{"compound": "amorphous Ge₅₈Sb₁₉Te₂₃ (at.%)", "method": "ML-r2SCAN+rVV10", "remark": "a learned potential made the glass", "Young's modulus (Y) [GPa]": 44.5}
{"compound": "amorphous C₀.₈H₀.₂ (1.807 g/cm3)", "method": "ML-r2SCAN+rVV10", "remark": "a learned potential made the glass", "Young's modulus (Y) [GPa]": 147}
{"compound": "amorphous SnO₂–HfO₂ (68 mol% SnO₂, 32 mol% HfO₂)", "method": "ML-r2SCAN+rVV10", "remark": "a learned potential made the glass", "Young's modulus (Y) [GPa]": 134}
{"compound": "amorphous SnO₂–Al₂O₃–Ga₂O₃ (88.3 mol% SnO₂, 6.7 mol% Al₂O₃, 5 mol% Ga₂O₃)", "method": "ML-r2SCAN+rVV10", "remark": "a learned potential made the glass", "Young's modulus (Y) [GPa]": 134}
{"compound": "amorphous Ge24Te53S23", "method": "ML-r2SCAN+rVV10", "remark": "a learned potential made the glass", "Young's modulus (Y) [GPa]": 19.0}
{"compound": "amorphous Co₄₁B₄₃P₁₆ (at.%)", "method": "ML-DFT (r2SCAN)", "remark": "a learned potential made the glass; the modulus is about 15% above a fully relaxed glass's", "Young's modulus (Y) [GPa]": 194}
{"compound": "amorphous Mg₀.₃₉B₀.₂₆Ge₀.₂₄Ta₀.₁₁O₀.₆₁N₀.₆₁", "method": "ML-r2SCAN+rVV10", "remark": "a learned potential made the glass", "Young's modulus (Y) [GPa]": 118}
{"compound": "amorphous Nb₂O₅–B₂O₃–SiO₂–Bi₂O₃ (54.1 mol% Nb₂O₅, 16.2 mol% B₂O₃, 19.8 mol% SiO₂, 9.9 mol% Bi₂O₃)", "method": "ML-r2SCAN+rVV10", "remark": "a learned potential made the glass", "Young's modulus (Y) [GPa]": 59}
{"compound": "amorphous Sb₇Te₉Se₈₄ (at.%)", "method": "ML-r2SCAN+rVV10", "remark": "a learned potential made the glass", "Young's modulus (Y) [GPa]": 13.6}
{"compound": "Ta₄₄Al₃₇Co₁₉ glass (at.%)", "method": "ML-DFT (r2SCAN)", "remark": "a learned potential made the glass; the modulus is about 15% above a fully relaxed glass's", "Young's modulus (Y) [GPa]": 158}
{"compound": "amorphous Ni₄₃Mo₁₉Ge₂₃H₁₅ (at.%, 2.996 g/cm3)", "method": "ML-r2SCAN+rVV10", "remark": "a learned potential made the glass", "Young's modulus (Y) [GPa]": 232}
{"compound": "amorphous Mo₄₅Hf₁₂N₄₃ (at.%)", "method": "ML-DFT (r2SCAN)", "remark": "a learned potential made the glass; the modulus is about 15% above a fully relaxed glass's", "Young's modulus (Y) [GPa]": 203}
{"compound": "amorphous Al₂O₃–HfO₂–WO₃ (42.9 mol% Al₂O₃, 38.6 mol% HfO₂, 18.6 mol% WO₃)", "method": "ML-r2SCAN+rVV10", "remark": "a learned potential made the glass", "Young's modulus (Y) [GPa]": 127}
{"compound": "amorphous PbO–WO₃–P₂O₅ (73.4 mol% PbO, 20.2 mol% WO₃, 6.4 mol% P₂O₅)", "method": "ML-r2SCAN+rVV10", "remark": "a learned potential made the glass", "Young's modulus (Y) [GPa]": 30.9}
{"compound": "amorphous Zr75Al25 oxide", "method": "ML-r2SCAN+rVV10", "remark": "a learned potential made the glass", "Young's modulus (Y) [GPa]": 143}
{"compound": "amorphous Ni61Al39 oxynitride with 55% N", "method": "ML-r2SCAN+rVV10", "remark": "a learned potential made the glass", "Young's modulus (Y) [GPa]": 138}